## orthorhombic LaGaO3 [Pnma], O vacancy (Vac_O) diffusion, ion charge: -2, path: the easiest
ML-HSE06 on a learned potential's paths results
migration barrier: 0.35 eV

## orthorhombic Ni2GeO4 [Pnma], interstitial Ni diffusion, ion charge: 2, path: the easiest
ML-r2SCAN+U on a learned potential's paths results
migration barrier: 0.84 eV

## monoclinic InAlSnF6 [Cm], interstitial Sn diffusion, ion charge: 1, path: the easiest
ML-HSE06 on a learned potential's paths results
migration barrier: 0.37 eV

## monoclinic KNa2BiO4 [C2/m], interstitial K diffusion, ion charge: 2, path: the easiest
ML-r2SCAN+U on a learned potential's paths results
migration barrier: 0.21 eV

## orthorhombic In2N [Pbcn], N vacancy (Vac_N) diffusion, path: the easiest
ML-r2SCAN on a learned potential's paths results
migration barrier: 1.49 eV

## tetragonal TiTl6Zn2W3O16 [P4_122], interstitial O diffusion, path: the easiest
ML-r2SCAN on a learned potential's paths results
migration barrier: 0.90 eV

## AgInSe2 [I-42d], Ag migration by the interstitial mechanism, charge: 1, path: the easiest
ML-HSE06 on a learned potential's paths results
migration barrier: 0.07 eV

## triclinic MgFe2SbO6 [P1], Fe vacancy (Vac_Fe) diffusion, ion charge: 2, path: the easiest
ML-HSE06 on a learned potential's paths results
migration barrier: 1.42 eV